Estimated by a model fitted to DFT

ML-predicted HSE06 predicts that F replacing an O atom paired with a C_i interstitial in alpha-Al2O3 [R-3c] has a binding energy (positive if they attract) (F_O(-1) + C_i(-2) → F_O–C_i(-3)) of 2.06 eV.